Machine-learning estimates for materials that may not exist (not simulated directly).

Compound; Symmetry; Theory; Mean linear thermal expansion at 300 K by r2SCAN [10⁻⁶/K]
MgZrAl; C2/m; ML-r2SCAN, quasi-harmonic to first order; 11
AgHoGeO₄; Pnma; ML-r2SCAN, quasi-harmonic to first order; 7